Compound	Space group	Method	R at λ = 650 nm [%]
PdAu$_3$Zn$_2$	Cmcm, orthorhombic	ML-r²SCAN	71.7
MgTi$_2$PdPtW$_5$	Cmc2$_1$, orthorhombic	ML-r²SCAN	59.6
AuInSb4	C2/m	ML-r²SCAN	79.8
Sr$_2$CuAs	Amm2, orthorhombic	ML-r²SCAN	36.9
Mg2AgFe3	Fmmm	ML-r²SCAN	60.2
Ba$_4$CaBe$_3$	Pmmm, orthorhombic	ML-r²SCAN	56.1
Ta$_5$Mo$_2$AsS$_{12}$	I4/mcm, tetragonal	ML-r²SCAN	31.1
TiPd$_3$Ni$_2$	Cmcm, orthorhombic	ML-r²SCAN	62.8
MgZr$_6$In	P4/mmm, tetragonal	ML-r²SCAN	60.6
Zr$_3$In$_4$Zn$_4$	Immm, orthorhombic	ML-r²SCAN	52.4
SrRh$_2$GaGe	P4/nmm, tetragonal	ML-r²SCAN	58.8
Ca$_3$Ni$_{12}$P$_{10}$	Pm$\bar{3}$n, cubic	ML-r²SCAN	51.9
Mn$_2$Ni$_3$BiPd$_7$	Cmmm, orthorhombic	ML-r²SCAN	60.7
Ti6Nb4N7	Pmma	ML-r²SCAN	60.1
BaAg$_2$Mg$_4$	I4/mmm, tetragonal	ML-r²SCAN	67.0
Sr$_2$Ca$_4$Bi$_3$Au$_6$	Pmmn, orthorhombic	ML-r2SCAN+rVV10	48.6
Tc$_4$Ni$_2$SnRh$_8$	P$\bar{1}$, triclinic	ML-r²SCAN	71.6
Ca$_4$SnBiTe$_2$	C2/m, monoclinic	ML-r2SCAN+rVV10	32.7
SrCa$_2$RhPt$_6$B$_2$	R$\bar{3}$m, rhombohedral	ML-r²SCAN	61.8
As$_3$TaC	C2/m, monoclinic	ML-r²SCAN	45.8
In$_4$GaGe$_5$Ru$_6$	C2/m, monoclinic	ML-r²SCAN	46.7
Nb$_2$Zn$_3$Ti	R$\bar{3}$m, rhombohedral	ML-r²SCAN	55.8
Y$_3$Ru$_3$W	Cmcm, orthorhombic	ML-r²SCAN	57.0
Sr$_2$LaHfAl$_2$Ga$_2$	P$\bar{4}$m2, tetragonal	ML-r²SCAN	57.1